# Properties predicted by machine learning for known or invented materials

| compound | space group | functional | predicted band gap E_g [eV] |
|---|---|---|---|
| NaCl | Fm-3m | ML-HSE06 | 6.6 |
| Rb₂In₂RuO₆ | C2/m | ML-HSE06 | 1.8 |